Surrogate-model predictions

| crystal | functional | remark | result |
|---|---|---|---|
| film of tetragonal MnIr(112) on tetragonal Pd$_4$Se(100) | surrogate r²SCAN+rVV10 | - | work of interfacial separation 4 J/m² |
| film of anti-Ruddlesden-Popper Ca$_4$P$_2$O(001) on tetragonal ZnF$_2$(110) | surrogate r²SCAN+rVV10 | - | work of interfacial separation 1.1 J/m² |
| K(110) on GaPO4(01−12) (berlinite structure) | surrogate r²SCAN+rVV10 | this method failed a lab check: a work of adhesion's change between two substrates | work of separation (WoS) 1.6 J/m² |
| film of cubic Fe(110) on β-WP$_2$(021) | surrogate r²SCAN+rVV10 | - | work of interfacial separation 3.6 J/m² |
| film of tetragonal CuAu(110) on B2 ErMg(111) | surrogate r²SCAN+rVV10 | - | work of interfacial separation 3 J/m² |
| film of monoclinic As$_2$Te$_3$(201) on cubic MgS(100) | surrogate r²SCAN+rVV10 | - | work of interfacial separation 0.3 J/m² |
| Pbcn Mo2C(010) on Pnma BaBr2(100) | surrogate r²SCAN+rVV10 | this method failed a lab check: work of separation | work of interfacial separation 1.3 J/m² |
| film of hexagonal WC(10$\bar{1}$0) on hexagonal ZrNi$_3$(10$\bar{1}$0) | surrogate r²SCAN+rVV10 | - | work of interfacial separation 4.9 J/m² |